The ML-estimated shear wave velocity of Cu2SnP2 (copper tin phosphide) is close to 2.53 km/s.